N22H14F2 (P-1) by ML-r²SCAN+rVV10 -> CBM effective mass 11.4 m0
Au3La6K7S6O5 (R32), (01-12) face, from the bulk band edges by ML-HSE06 -> ionization energy 3.58 eV
Fe3O4 (P21/m), neutral O vacancy, O-rich by ML-r2SCAN -> ΔEf 3.55 eV
TiNi on an amorphous ZrO2 substrate by ML-r2SCAN (remark: a learned potential made the glass; this method failed a lab check) -> effective gate work function φm,eff 3.83 eV